Approximate values from a learned model for materials that may not exist (not simulated directly)

At the ML-DFT (r2SCAN) level, Rh2TaHf3As2 in P3m1 shows a width of hyperbolic range of 0.000 eV. According to ML-DFT (r2SCAN), Ti3NTe3 in P21/m has a width of hyperbolic range of 0.003 eV.